Rough figures, taken from calculations and perturbed at random

compound  case  functional  migration barrier (within the (0 0 1) plane) [eV]
hexagonal BN  Ti_{i} migration, doubly positive, unpaired electrons: 2  approximate r²SCAN  1.07